formula & space group & method & resistivity times mean free path [×10⁻¹⁶ Ω m²] \\
\hline
La4Ru2Cu & Cm & ML-r2SCAN & 34 \\
B$_{2}$MoNb$_{2}$ & P4/mbm, no. 127 & ML-r2SCAN & 20 \\